CsK₂Sn₂NH₄F₂₀ in P1 was studied in ML-DFT-r2SCAN, where its formation energy per atom equals -2.22 eV per atom.

amorphous Al–Si–Ti–O (26 at.% Al, 8.3 at.% Si, 3.4 at.% Ti and 62.3 at.% O) was studied in an ML model of a learned potential, where its density ρ equals 2.81 g/cm^3.

hydrogen in C2/m was studied in ML-DFT-r2SCAN (remark: without LO-TO splitting), where its ω_max(Γ) equals 1981 1/cm.

Na2Ga2Te3 in C2/m was studied in ML-DFT-r2SCAN, where its CBM effective mass equals 0.30 mₑ.

Within ML-HSE06 + SOC, Si₁₋ₓGeₓ (x = 0.5625)/Zn₀.₈₁₂₅Mg₀.₁₈₇₅S₀.₁₈₇₅Se₀.₈₁₂₅ grown on Si₀.₉₆₈₇₅Ge₀.₀₃₁₂₅(001) (remark: this method failed a lab check) is found to have a valence band lineup (Si₀.₄₃₇₅Ge₀.₅₆₂₅ measured from Zn₀.₈₁₂₅Mg₀.₁₈₇₅S₀.₁₈₇₅Se₀.₈₁₂₅) of 1.34 eV.

the VNi₂/α-Ga₂O₃(0001) interface was studied in ML-r2SCAN with HSE06 band edges (remark: this method failed a lab check), where its Schottky barrier to the conduction band equals 0.44 eV.

Within ML-DFT-r2SCAN, SrZrMnO4 in I4mm is found to have a formation energy per atom of -3.00 eV per atom.

Cu₃VS₄(110) (P4̄3m) with a LaSF(001) (P4/nmm) overlayer was studied in ML-r2SCAN+rVV10 with HSE06 band edges, where its valence band lineup (LaSF measured from Cu₃VS₄) equals -1.53 eV.

La₃Co₄Al₄ in Pnn2 was studied in ML-DFT-r2SCAN, where its modulus of rigidity equals 31.7 GPa.

Within ML-r2SCAN+rVV10 with HSE06 band edges, S vacancy in Cu3NbSe3S in R3m (in the growth that favours it most) (remark: further charges may be stable) is found to have a formation energy (EF = Eg/2) of 2.99 eV.

Within ML-r2SCAN+rVV10, Cs₃InAs₂ in Pbca is found to have a CBM effective mass of 0.234 mₑ.

Within ML-DFT-r2SCAN, CsNi(SCSb)₃ in P2₁/c is found to have a mh of 1.15 mₑ.

I-42d CdGeAs2(110) on Pca21 ZrO2(110) was studied in ML-r2SCAN+rVV10 with HSE06 band edges, where its valence band lineup (CdGeAs₂ measured from ZrO₂) equals 3.43 eV.

Within ML-DFT-r2SCAN, a neutral missing O atom (v(O)) in Sb₂MgNiO₆ in P2₁/c (μ_O at the O-rich limit) is found to have a ΔEf of 3.10 eV.

Within ML-r2SCAN+rVV10, C₁₇P₁₆Te₄ in Pc is found to have a mh of 0.81 mₑ.

the TiIr/AlAs(110) interface was studied in ML-r2SCAN with HSE06 band edges (remark: this method failed a lab check), where its Schottky barrier to the conduction band equals 0.74 eV.

The (01-14) surface of Pt2SbAs in P3m1 was studied in ML-DFT-r2SCAN, where its adsorption energy E_ads of H at the r2SCAN level equals -0.18 eV.

Within ML-DFT-r2SCAN, ZnGa₂Cu₂Ge₂B₄Ru₄ in P3̄m1 is found to have a predicted band gap Eg of 0.00 eV.

1L-BiOBr supported on WSi₂(110) was studied in ML-r2SCAN+rVV10 with HSE06 band edges (remark: this method failed a lab check), where its Schottky barrier to the conduction band equals -0.56 eV.

VReC in P6₃mc was studied in ML-DFT-HSE06, where its predicted band gap Eg equals 0.00 eV.

the Hf₃ZrGe₂O₄(102) surface in Amm2 was studied in ML-DFT-r2SCAN, where its adsorption energy E_ads of F at the r2SCAN level equals -2.50 eV.

TbMoO4F in P1 was studied in ML-DFT-r2SCAN, where its mh equals 4.5 mₑ.

the Fr₂KLuCl₆(110) surface in Fm3̄m was studied in ML-r2SCAN+rVV10, where its E_surf equals 0.30 J/m².

Within ML-DFT-HSE06, mercuric sulfide in P6₃/mmc (remark: without LO-TO splitting) is found to have an ω_max(Γ) of 305 1/cm.

Within ML-DFT-r2SCAN, TlAlF₆ in R3̄ (evaluated at temperature T = 300 K) is found to have an isotopically pure κph of 4.6 W/m-K.

F in Cu at 850 K was studied in ML-DFT-r2SCAN, where its free energy change per solute atom on segregation from the bulk to grain boundaries equals -0.90 eV.

Within ML-DFT-r2SCAN, amorphous ZrO₂ with a crystalline Cr₃Al overlayer, with 2 interfacial O atoms per nm² (remark: a learned potential made the glass; this method failed a lab check) is found to have a WF_eff of 4.02 eV.

Within ML-r2SCAN+rVV10 with HSE06 band edges, N on S's site in Mo2Se3S in P3m1 (in the growth that favours it most) (remark: further charges may be stable) is found to have a formation energy (EF = Eg/2) of 1.30 eV.

the TiC/Si(111) interface was studied in ML-r2SCAN with HSE06 band edges (remark: this method failed a lab check), where its Schottky barrier to the conduction band equals 0.34 eV.

Within ML-DFT-HSE06, Y₂VTe₂Se in R3m is found to have a predicted band gap Eg of 0.49 eV.

Zn₆GaSn₁₂ in R3̄ was studied in ML-DFT-r2SCAN, where its compression modulus equals 50.5 GPa.

Within ML-r2SCAN+rVV10, Rh(001) on Ti-ended Ti2AlC(0001) (211 MAX structure) (remark: this method failed a lab check) is found to have a W_sep of 6.44 J/m².